According to ML-r2SCAN+rVV10, melt-quenched amorphous O₁₃Si₆₈Zr₁₉ (ρ = 2.383 g/cm³) (remark: a learned potential made the glass) has a Young's modulus of 118 GPa.

According to ML-r2SCAN+rVV10, melt-quenched amorphous H₃W₉₇ (ρ = 2.404 g/cm³) (remark: a learned potential made the glass) has a Young's modulus of 275 GPa.

According to ML-r2SCAN+rVV10, amorphous Y67Ge33 oxide (remark: a learned potential made the glass) has a Young's modulus of 103 GPa.

According to ML-r2SCAN+rVV10, melt-quenched amorphous In₀.₅₈Ga₀.₂₃Al₀.₁₉O₁.₅ (remark: a learned potential made the glass) has a Young's modulus of 113 GPa.

According to ML-r2SCAN+rVV10, amorphous Bi44Zr41Ti15 oxide (remark: a learned potential made the glass) has a Young's modulus of 82 GPa.

According to ML-r2SCAN+rVV10, melt-quenched amorphous Bi₀.₇W₀.₃O₁.₉₅ (remark: a learned potential made the glass) has a Young's modulus of 42 GPa.

According to ML-r2SCAN+rVV10, amorphous Al63Si32B5 oxynitride with 63% N (remark: a learned potential made the glass) has a Young's modulus of 202 GPa.

At the ML-r2SCAN+rVV10 level, melt-quenched amorphous Zn₀.₅₇In₀.₁₉Ga₀.₁₆Bi₀.₀₈O₁.₂₁₅ (remark: a learned potential made the glass) shows a Young's modulus of 90 GPa.

According to ML-r2SCAN+rVV10, melt-quenched amorphous Zn₀.₆₉Ga₀.₃₁O₁.₁₅₅ (remark: a learned potential made the glass) has a Young's modulus of 92 GPa.

According to ML-r2SCAN+rVV10, melt-quenched amorphous Sb₂₄Se₂₃Te₅₃ (remark: a learned potential made the glass) has a Young's modulus of 20 GPa.

According to ML-r2SCAN+rVV10, melt-quenched amorphous Ge₁₈S₄₈Si₃₄ (remark: a learned potential made the glass) has a Young's modulus of 26 GPa.

According to ML-r2SCAN+rVV10, amorphous Ni40Ti36Hf24 oxide (remark: a learned potential made the glass) has a Young's modulus of 125 GPa.